Crystal  Symmetry  System  Functional  Remark  Result
RbGaCr2O8  C2/m  nickel dopant on a gallium site  ML-r2SCAN with HSE06 band edges  further charges may be stable  transition level above valence band (+1/0) 1.1 eV
amorphous Si44Al41La15 oxide  -  -  ML-r2SCAN  a learned potential made the glass  formation energy -3.1 eV/atom
a-Si0.83Ta0.17O1.52N0.38  -  -  ML-r2SCAN  a learned potential made the glass  predicted gap with tail states 2.6 eV
Ba5Ga19Ag3Sn4  P2_1/m  -  ML-r2SCAN  -  formation energy -0.3 eV per atom
a-MgO-Al2O3-Ta2O5-SiO2 (molar ratio 52.6:16.4:15.1:15.8)  -  -  ML-r2SCAN  a learned potential made the glass  formation energy -3.0 eV/atom
Sr8AgCu2  C2/m  -  ML-r2SCAN+rVV10  -  formation energy 0.0 eV per atom
Ti19S20  Cm  (111) face  ML-r2SCAN+rVV10  -  work function 3.7 eV
Y3Ge4  Cmcm  -  ML-r2SCAN  -  shear modulus 52 GPa
Al4SiC4  P63mc  Ti on Si's site, in the growth that favours it most  ML-r2SCAN with HSE06 band edges  further charges may be stable  formation energy with Fermi level in mid gap 1.1 eV
arsenic telluride (100)/lanthanum oxysulfide (01-11)  -  -  ML-r2SCAN+rVV10 with HSE06 band edges  -  valence offset (film less substrate) 0.9 eV
MnAl2ZnPd2Rh2  F-43m  (110) face  ML-RPBE  -  adsorption energy of H by RPBE -0.3 eV
a-ZnO-In2O3-SnO2-HfO2 (molar ratio 40.2:18.3:33.1:8.3)  -  -  ML-r2SCAN+rVV10  a learned potential made the glass  Young's modulus 113 GPa